Machine-learning estimates, not calculations

{"compound": "monoclinic HfO2", "space_group": "P21/c", "system": "copper atom at an interstitial site next to an iron interstitial", "method": "surrogate HSE06", "neutral binding energy [eV]": 0.54}